Machine-learned estimates follow: all values approximate what the named method would give, and none is a calculation or measurement. Some random noise has been added.

[estimated DFT-HSE06] The binding energy Eb (positive if bound) for neutral defects for a vacancy–antimony defect pair (V_{In}–Sb_{O}) in InGaZnO4 (P2/m, an ordered alloy) is 6.8 eV.
If you need the segregation energy per dopant atom for interstitial vanadium at the junction of PdGe (MnP type) and Si(111) (remark: an idealized interface), estimated DFT-r2SCAN gives -1.9 eV.
System: Be on Sn's site next to interstitial Cl in alpha-SnO (P4/nmm); functional: estimated DFT-HSE06; complex binding energy (neutral defects, energy cost of separating the pair): 1.6 eV.
Turning to an interstitial oxygen atom sitting between the amorphous TixZr1−xO2 (x = 0.8) film and the Ge(001) surface (remark: an idealized interface; a learned potential made the glass), the estimated DFT-r2SCAN segregation energy (negative when the best interface site is more stable than a site inside the semiconductor) amounts to -1.3 eV.
This section concerns an extra chromium atom between lattice sites located at the Si(110)/Ti3Cu4 boundary (remark: an idealized interface), whose segregation energy (energy change on moving the dopant from inside the semiconductor to its most stable interface site) in estimated DFT-r2SCAN is -3.05 eV.
We consider Ge containing an extra zinc atom between lattice sites attached to a cluster of two P substituted next to a vacancy, for which the estimated DFT-HSE06 sequential binding energy (energy with which the preformed neutral cluster holds one further neutral interstitial) is 5.04 eV.
The value we adopt for the estimated DFT-r2SCAN segregation energy (best interface site versus semiconductor bulk, negative values favour pile-up) of cobalt at an interstitial site at the interface of YGa6 (relaxed from COD 1523759) on SiGe(110) (remark: an idealized interface) is -1.96 eV.
For a system consisting of selenium-site arsenic adjacent to selenium-site phosphorus in zinc-blende SeZn, the estimated DFT-HSE06 binding energy (neutral pair from neutral constituents, > 0 is attractive) is about 0.8 eV.
According to estimated DFT-HSE06, the binding energy of the complex (neutral pair from neutral constituents, isolated defects minus complex) for the sodium–tin complex (Na$_{\mathrm{Si}}$–Sn$_{\mathrm{Si}}$) in zircon (ZrSiO$_{4}$) equals 0.6 eV.
Estimated r2SCAN+rVV10 predicts the work of separation (relaxed, with the impurity staying on whichever surface gives the lower energy) for the Au(111)/MoN-ended δ-MoN-type MoN(11-20) stack with titanium at 6.3 atoms per nm² between the layers (remark: this method has passed no lab check, and failed one on pairs that react) to be 3.9 J/m^2.
If estimated DFT-r2SCAN is used for scandium at an interstitial site at the boundary between SiGe(001) and a film of Pt (remark: an idealized interface), the resulting segregation energy per dopant atom is -3.5 eV.
